Estimates, from a fitted model

# ML-estimated modulus of rigidity [gigapascals]; ML-estimated formation enthalpy [eV per atom]; ML-estimated volume per atom [Å³/atom]; ML-estimated characteristic Debye temperature [K]
Tb2LiCs3Br9Cl is 8.6, -2.20, 34.5, 140
Tl3CuFeI2Cl5 is 9.1, -0.90, 28.6, 140
Ti3Si0.2Ge0.8C2 is 133, -0.90, 12.21, 730
hafnium tantalum carbide Hf0.3Ta0.7C0.94 is 214, -0.88, 11.37, 580
AlNi2Ge2Bi3O10 is 48.3, -1.66, 13.09, 350
LiZn2.9Pt0.1H11P is 10.9, -0.06, 11.29, 310
RbN(HO2)2 is 7.3, -0.92, 12.99, 230
Ca2MnAl0.8Ga0.2O5 is 58, -2.95, 12.02, 540
tantalum yttrium carbide Ta0.8Y0.2C0.99 is 198, -0.77, 11.72, 590
Ni4Sb8.46Sn3.54 [Im-3] is 40.5, -0.23, 22.7, 240
rubidium strontium fluoride (RbSrF3) is 21.8, -3.67, 20.1, 290
Sr2GeH2O5 is 31.6, -2.35, 13.10, 380
Ge0.98Sb0.02C1.017Ir0.015 [P63mc] is 133, 0.20, 12.44, 660
TiO(BrO3)2 is 21.2, -0.77, 14.32, 300
Fe4Sb8.1Sn3.9 is 41.5, -0.06, 22.6, 270
strontium samarium iron oxide SrSm2Fe2O7 is 74, -2.90, 12.56, 450
potassium ruthenium oxide K14Ru4O13 [P21/c, #14] is 14.7, -1.48, 19.25, 270
AlC4HTi6 is 126, -0.83, 11.50, 750
Rb7Au5S6 is 7.4, -0.90, 32.0, 120
NaC2O2Br2H4I is 5.7, -0.74, 17.62, 180
HfBiF7 is 26.4, -3.19, 14.13, 260
intermetallic Al0.72Co6.32W0.88In0.08 is 97, -0.08, 11.64, 440
silver magnesium aluminum sulfide AgMgAlS3 is 20.2, -1.18, 21.6, 290
intermetallic Ga2TiAl [Fm-3m, #225] is 83, -0.42, 15.64, 500